Surrogate-model predictions

Q: What does ML-predicted r²SCAN+rVV10 give for the body-centered tetragonal In (101)/TaN (10-11) [P-6m2] interface?
A: The ideal work of separation is 2.82 J m-2.

Q: What does ML-predicted r²SCAN+rVV10 give for the cubic Nb3Pt (100)/hexagonal MoN (10-10) interface?
A: The ideal work of separation is 4.2 J m-2.

Task: estimate the ML-predicted r²SCAN+rVV10 result for the cubic MgAu (110)/tetragonal MnF2 (110) interface (remark: this method failed a lab check: work of separation).
Answer: ideal work of separation 1.14 J m-2

Task: estimate the ML-predicted r²SCAN+rVV10 result for V (110)/B-terminated ZrB2 (0001) (remark: this method has passed no lab check, and failed one on pairs that react).
Answer: ideal work of separation 6.8 J m-2